Compound  Symmetry  Functional  Photovoltaic efficiency limit of a 0.5 μm film from direct optical transitions [%]
Na3N  P6/mmm  ML-r2SCAN shifted to the HSE06 gap  23